Properties predicted by machine learning for possibly hypothetical materials (not simulated directly).

With ML-r2SCAN, we obtain for OsC<sub>3</sub>O<sub>3</sub>I<sub>2</sub> (No. 12) a Θ<sub>D</sub> from the first moment of the phonon DOS of 926 K.
With ML-r2SCAN, we obtain for Sr<sub>3</sub>Th<sub>9</sub>Ga<sub>5</sub>N<sub>19</sub> (No. 2) a Θ<sub>D</sub> from the first moment of the phonon DOS of 568 K.
Calculations on CsLiBe<sub>2</sub>I<sub>3</sub>Br<sub>3</sub> (No. 1) with ML-r2SCAN+rVV10 yield a Θ<sub>D</sub> from the first moment of the phonon DOS of 324 K.
With ML-r2SCAN+U, we obtain for TlCrO<sub>3</sub> (No. 12) a Θ<sub>D</sub> from the first moment of the phonon DOS of 668 K.
Calculations on monoclinic NaHo(SO4)2 (P2_1/m, No. 11) with ML-r2SCAN yield a Θ<sub>D</sub> from the first moment of the phonon DOS of 928 K.
Calculations on η-carbide-type Ti<sub>4</sub>Cu<sub>2</sub>O with ML-r2SCAN yield a Θ<sub>D</sub> from the first moment of the phonon DOS of 468 K.
With ML-r2SCAN+rVV10, we obtain for MgS<sub>2</sub>O<sub>5</sub> (No. 15) a Θ<sub>D</sub> from the first moment of the phonon DOS of 876 K.
With ML-r2SCAN, we obtain for Ag<sub>2</sub>Zn<sub>3</sub>O<sub>4</sub> (No. 1) a Θ<sub>D</sub> from the first moment of the phonon DOS of 504 K.
With ML-r2SCAN, we obtain for LiLa2TaS6 (C2/m) a Θ<sub>D</sub> from the first moment of the phonon DOS of 370 K.
With ML-r2SCAN+U, we obtain for BaLa<sub>4</sub>Mn<sub>4</sub>FeO<sub>13</sub> (No. 83) a Θ<sub>D</sub> from the first moment of the phonon DOS of 535 K.
With ML-r2SCAN, we obtain for LiPr<sub>2</sub>(CN<sub>2</sub>)<sub>2</sub>F<sub>3</sub> (No. 15) a Θ<sub>D</sub> from the first moment of the phonon DOS of 868 K.
With ML-r2SCAN, we obtain for La2BiV3O12 (C2/c) a Θ<sub>D</sub> from the first moment of the phonon DOS of 687 K.
Calculations on wurtzite-stannite Cu<sub>2</sub>MnSiS<sub>4</sub> with ML-r2SCAN yield a Θ<sub>D</sub> from the first moment of the phonon DOS of 449 K.
With ML-r2SCAN, we obtain for Cu<sub>2</sub>ZnSiS<sub>4</sub> (copper zinc silicon sulfide) (No. 63) a Θ<sub>D</sub> from the first moment of the phonon DOS of 451 K.
Calculations on RbNaAlGaCu<sub>2</sub>F<sub>12</sub> (No. 5) with ML-r2SCAN yield a Θ<sub>D</sub> from the first moment of the phonon DOS of 548 K.
Calculations on Ca(IO<sub>3</sub>)<sub>2</sub> (calcium iodate) (No. 205) with ML-r2SCAN yield a Θ<sub>D</sub> from the first moment of the phonon DOS of 647 K.
Calculations on IrSbTe (Pbca) with ML-r2SCAN yield a Θ<sub>D</sub> from the first moment of the phonon DOS of 290 K.
With ML-r2SCAN, we obtain for Mg2SiSe4 (Pnma) a Θ<sub>D</sub> from the first moment of the phonon DOS of 368 K.
With ML-r2SCAN, we obtain for CsLiMgH<sub>4</sub> (No. 174) a Θ<sub>D</sub> from the first moment of the phonon DOS of 1099 K.
With ML-r2SCAN, we obtain for TiWO<sub>4</sub> (No. 14) a Θ<sub>D</sub> from the first moment of the phonon DOS of 714 K.
With ML-r2SCAN+U, we obtain for Ti<sub>2</sub>V<sub>3</sub>Co<sub>2</sub>BiO<sub>13</sub> (No. 8) a Θ<sub>D</sub> from the first moment of the phonon DOS of 695 K.
With ML-r2SCAN, we obtain for Ca<sub>8</sub>Ce<sub>3</sub>P<sub>3</sub>N<sub>5</sub> (No. 225) a Θ<sub>D</sub> from the first moment of the phonon DOS of 427 K.
Calculations on CrB<sub>6</sub>H<sub>16</sub> (No. 2) with ML-r2SCAN+rVV10 yield a Θ<sub>D</sub> from the first moment of the phonon DOS of 2123 K.
With ML-r2SCAN, we obtain for LaZnAsSe (No. 166) a Θ<sub>D</sub> from the first moment of the phonon DOS of 243 K.